Surrogate-model predictions

At the ML-estimated HSE06 hybrid DFT level, Be_Hf-Si_Hf in baddeleyite-type HfO2 shows a binding energy (positive if they attract) (Be_Hf(+1) + Si_Hf(0) → Be_Hf–Si_Hf(+1)) of 1.32 eV. According to surrogate HSE06 hybrid DFT, Ni_Sr-W_Ti in antiferrodistortive SrTiO3 (remark: shallow levels aren't counted) has a transition level above valence band (+3/+2) of 0.31 eV. According to ML-estimated HSE06 hybrid DFT, Pd_Si-Na_i in Si has a binding energy (positive if they attract) (Pd_Si(-1) + Na_i(+1) + e⁻ → Pd_Si–Na_i(-1)) of 0.78 eV. At the ML-predicted HSE06 hybrid DFT level, Al on Zn's site next to B on Zn's site in sphalerite ZnTe (remark: shallow levels aren't counted) shows a transition level above valence band (+2/0) of 1.72 eV.